formula, space group, system, functional, remark, change in net magnetic moment [Bohr magnetons]
scandium nitride, Fm-3m, "neutral vacancy on the Sc sublattice, Sc-rich chemical potentials", ML-DFT (r2SCAN), -, 1.2
ordered HgSe0.8S0.2, Immm, "neutral vacancy on the Se sublattice, Se-rich chemical potentials", ML-DFT (r2SCAN), -, 0.0
Sr3CrN3, P63/m, "neutral N vacancy, N-rich", ML-DFT (r2SCAN), -, 1.0
TaRuGa, Pnma, "neutral vacancy on the Ga sublattice, Ga-rich chemical potentials", ML-DFT (r2SCAN), -, 0.0
barium hexafluorogermanate, P21/c, "neutral vacancy on the F sublattice, F-rich chemical potentials", ML-DFT (r2SCAN), -, 1.0
Ca4Ge2Sb4Pd9, R-3m, "neutral vacancy on the Pd sublattice, Pd-rich chemical potentials", ML-DFT (r2SCAN), -, 0.0
Na2Ag2N5, C2/m, "neutral vacancy on the Na sublattice, Na-rich chemical potentials", ML-DFT (r2SCAN), -, 0.0
ZnAu2F8, P21/c, "neutral Zn vacancy, Zn-rich", ML-DFT (r2SCAN), -, 1.9
La5Sc12Zn6Ag3Pt4, R-3m, "neutral vacancy on the Zn sublattice, Zn-rich chemical potentials", ML-DFT (r2SCAN), -, 0.0
Cr3Pt, Pm-3n, "neutral vacancy on the Cr sublattice, Cr-rich chemical potentials", ML-DFT (r2SCAN), -, 2.9
Ca3Sn2O7, Cmcm, "neutral vacancy on the O sublattice, O-rich chemical potentials", ML-DFT (r2SCAN), -, 0.0
W2FeB2, P4/mbm, "neutral vacancy on the Fe sublattice, Fe-rich chemical potentials", ML-DFT (r2SCAN), -, 3.2
Zr2Sn3Mo2O14, P21/c, "neutral vacancy on the Sn sublattice, Sn-rich chemical potentials", ML-DFT (r2SCAN), -, 0.0
Ba4Ag4Si2S9, Pbam, "neutral vacancy on the S sublattice, S-rich chemical potentials", ML-r2SCAN+rVV10, -, 0.0
NdCuOTe, P4/nmm, "neutral vacancy on the Te sublattice, Te-rich chemical potentials", ML-DFT (r2SCAN), 4f moments left out, 0.0
lithium aluminum selenide, I-42d, "neutral vacancy on the Al sublattice, Al-rich chemical potentials", ML-DFT (r2SCAN), -, 1.1
CrPt, P21/c, "neutral Cr vacancy, Cr-rich", ML-DFT (r2SCAN), -, 3.5
SbBiO4, C2/c, "neutral vacancy on the Sb sublattice, Sb-rich chemical potentials", ML-DFT (r2SCAN), -, 1.0
KCr(SeO4)2, P-3, "neutral vacancy on the Se sublattice, Se-rich chemical potentials", ML-r2SCAN+U, -, -0.9
TaNi3, I4/mmm, "neutral vacancy on the Ta sublattice, Ta-rich chemical potentials", ML-DFT (r2SCAN), -, 0.0
Si2Pb7, Fmmm, "neutral vacancy on the Si sublattice, Si-rich chemical potentials", ML-DFT (r2SCAN), -, 0.0
NiRhNbZn, F-43m, "neutral vacancy on the Rh sublattice, Rh-rich chemical potentials", ML-DFT (r2SCAN), -, 0.0
BaSrY2Er2F16, P-6, "neutral Y vacancy, Y-rich", ML-DFT (r2SCAN), 4f moments left out, 1.1
ZrOSe, P213, "neutral O vacancy, O-rich", ML-DFT (r2SCAN), -, 0.0